Crystal; Symmetry; System; Theory; Remark; Result
rhombohedral YB(0001) slab; R-3m; -; ML-r2SCAN+D4; -; specific surface energy 0.95 J/m^2
tetragonal AgAlSe₂ (101)/monoclinic Zn₃Mo₂O₉ (10-2) interface; -; -; ML-r2SCAN+rVV10 with HSE06 band edges; -; valence band offset (AgAlSe₂ relative to Zn₃Mo₂O₉) 1.97 eV
Pca21 ZrO2(110) on Pnnm GaAs2(010); -; -; ML-r2SCAN+rVV10 with HSE06 band edges; -; valence band offset (ZrO₂ relative to GaAs₂) -3.40 eV
tetragonal aluminum sulfide; I4₁/amd; substitutional beryllium impurity at the aluminum site (Be(Al)); ML-r2SCAN with HSE06 band edges; further charges may be stable; trap level Et − Ev (0/-1) 0.55 eV
orthorhombic CsDyS₂; Cccm; -; ML-r2SCAN; -; electron effective mass m* 0.51 m_0
Co(0001) on TaB(101) (CrB structure); -; -; ML-r2SCAN+rVV10; this method failed a lab check; work of separation W_sep 4.39 J/m^2
Pb3P4O13; P-1; -; ML-r2SCAN; -; hole effective mass 4.5 m_0
rhombohedral Mg₅Pd₅Sb; R3m; -; ML-r2SCAN+rVV10; -; enthalpy of formation -0.62 eV atom⁻¹